Surrogate-model predictions

At the estimated r2SCAN+rVV10 level, BaSnF6(01-12) (R-3) with a LaBi(100) (Fm-3m) overlayer (remark: this method failed a lab check: work of separation) shows a work of separation (WoS) of 0.84 J/m².

According to estimated r2SCAN+rVV10, ThIr5(0001) (P6/mmm) with a ScB12(111) (Fm-3m) overlayer has a work of separation (WoS) of 6.53 J/m².